Machine-learning estimates, not calculations

## P6₃/mmc Ti₂GaN(0001) on a Fm-3m TiN(100) substrate
ML-estimated r²SCAN+rVV10 results
interfacial work of separation: 3.08 J m-2

## Pm-3m ErMg(111) on Fm-3m Cu(100)
ML-estimated r²SCAN+rVV10 results
interfacial work of separation: 2.78 J m-2

## baddeleyite-type ZrO₂(−111)/Y(0001) interface
ML-estimated r²SCAN+rVV10 results
remark: this method failed a lab check: a work of adhesion's change between two substrates
interfacial work of separation: 1.96 J m-2

## Fm-3m BaF2(111) on F-43m BeSe(111)A
ML-estimated r²SCAN+rVV10 results
interfacial work of separation: 0.68 J m-2

## C2/m CoGe(110) on a Pm-3m ScAl₃(110) substrate
ML-estimated r²SCAN+rVV10 results
interfacial work of separation: 2.98 J m-2

## Fd-3m SrPd2(100) on P4/nmm LaCuOSe(102)
ML-estimated r²SCAN+rVV10 results
remark: this method failed a lab check: work of separation
interfacial work of separation: 1.34 J m-2

## Pm-3m ScPt₃(110) on a Pm-3m YPt₃(100) substrate
ML-estimated r²SCAN+rVV10 results
interfacial work of separation: 4.16 J m-2

## Fm-3m Pt(110) on a Fd-3m SrPd₂(111) substrate
ML-estimated r²SCAN+rVV10 results
interfacial work of separation: 2.97 J m-2

## I4/mmm TiGa3(101) on P63mc Ru7B3(10-10)
ML-estimated r²SCAN+rVV10 results
interfacial work of separation: 4.21 J m-2

## Pm-3m RuAl(110) on a P6₃/mmc Sr(0001) substrate
ML-estimated r²SCAN+rVV10 results
interfacial work of separation: 2.21 J m-2

## P6₃/mmc Mg(10-11) on a Pnnm InS(010) substrate
ML-estimated r²SCAN+rVV10 results
remark: this method failed a lab check: work of separation
interfacial work of separation: 1.73 J m-2

## I4₁/amd MoB(001) on a P4₂/mnm MoO₂(001) substrate
ML-estimated r²SCAN+rVV10 results
interfacial work of separation: 2.16 J m-2

## R-3 La₄Ti₃O₁₂(0001) on a P-3m1 Ba₅Ta₄O₁₅(0001) substrate
ML-estimated r²SCAN+rVV10 results
interfacial work of separation: 1.61 J m-2

## P6₃/mmc Ta₂GaC(0001) on a Cmcm Y₃Ge₄(001) substrate
ML-estimated r²SCAN+rVV10 results
interfacial work of separation: 3.63 J m-2

## R-3c Ni₃C(11-23) on a P4/mbm Nb₃Si₂(100) substrate
ML-estimated r²SCAN+rVV10 results
interfacial work of separation: 4.62 J m-2

## Fm-3m Au(110) on a P4₂/mnm V₈N(100) substrate
ML-estimated r²SCAN+rVV10 results
interfacial work of separation: 3.9 J m-2